formula	space group	case	theory	defect formation energy [eV]
Sc4GaNi6Ir	Pmma	neutral Sc vacancy, Sc-rich	ML-DFT-r2SCAN	2.8